formula & symmetry & theory & remark & highest optical phonon frequency at Γ [cm-1] \\
\hline
LaAsS & Pnma & ML-r2SCAN meta-GGA & without LO-TO splitting & 268 \\
TiTl2Bi2S6 & P-1, no. 2 & ML-r2SCAN+rVV10 & without LO-TO splitting & 344 \\
Li4FeNbO6 & C2, no. 5 & ML-r2SCAN+U+rVV10 & without LO-TO splitting & 720 \\
K2Y8Bi4Se5 & Pm, no. 6 & ML-r2SCAN+rVV10 & without LO-TO splitting & 205 \\
GeNb(PO4)3 & P-3c1, no. 165 & ML-r2SCANh & without LO-TO splitting & 1302 \\
KBr2Cl & Cm & ML-r2SCAN+rVV10 & without LO-TO splitting & 255 \\
Ca2CrO4(TiO3) & P21 & ML-r2SCAN meta-GGA & without LO-TO splitting & 1002 \\
Cu4CdZnGe2S8 & I-4m2, no. 119 & ML-r2SCAN meta-GGA & without LO-TO splitting & 388 \\